1. CoZn2In (Pmmn), Co and In on each other's sites, charge: 0: ML-DFT-r2SCAN formation energy of a close antisite pair 1.09 eV
2. LiAlSi2O6 (C2/c), Mg on Al's site: ML-r2SCAN with HSE06 band edges (remark: further charges may be stable) (0/-) defect level above the top of the valence band 1.82 eV
3. amorphous phosphorus-tellurium (16 at.% P and 84 at.% Te): ML-r2SCAN with HSE06's shift (remark: a learned potential made the glass; this method failed a lab check) estimated Eg (Tauc) 0.49 eV
4. tetragonal germanium dioxide (110)/cubic zinc selenide (110) interface: ML-r2SCAN+rVV10 with HSE06 band edges hole barrier from GeO₂ into ZnSe -2.78 eV
5. NiMoO4 (C2/m), neutral Mo vacancy, Mo-rich: ML-r2SCAN+U formation energy E_f 10.87 eV
6. AlKO₃Rb₂ (Cmme): ML-DFT-r2SCAN ε_inf 2.77
7. N₃SiZr₄ (P4/mmm), (111)-oriented surface: ML-DFT-r2SCAN CO adsorption energy (r2SCAN) -1.77 eV
8. As (Fm-3m), dilute Bi solute: ML-DFT-r2SCAN solution enthalpy referenced to the pure solute element 0.53 eV
9. AsLaSe₃Sr₃ (I4̄3m), (111)-oriented surface: ML-r2SCAN+rVV10 specific surface energy 0.92 J m-2
10. zinc selenide/Zn₀.₅Mg₀.₅S₀.₈₇₅Te₀.₁₂₅, pseudomorphic on GaAs(001): ML-HSE06 + spin-orbit coupling (remark: this method failed a lab check) hole barrier from ZnSe into Zn₀.₅Mg₀.₅S₀.₈₇₅Te₀.₁₂₅ 0.37 eV
11. amorphous germanium-silicon-antimony-sulfur (12 at.% Ge, 26 at.% Si, 8 at.% Sb and 54 at.% S): ML-r2SCAN+D3 (remark: a learned potential made the glass) formation energy per atom -0.40 eV/atom
12. Mg₄MnSTe₄ (I4̄): ML-r2SCAN+rVV10 formation energy from the elements -1.03 eV/atom